Estimates, from a fitted model

Each compound, then its ML-estimated Debye temperature [kelvin]
Cd2Si is 273
CoRu₅Se₁₇O₁₆ is 224
Ni₆Nb₆C is 414
Lu₀.₃Sc₀.₇MnSi is 427
LiHfSe₂ is 252
Mn₀.₉₇Zn₀.₀₃F₂ is 394
CeMnC is 316
Mn₂.₆₆B₂Ir₀.₃Rh₄.₇ is 358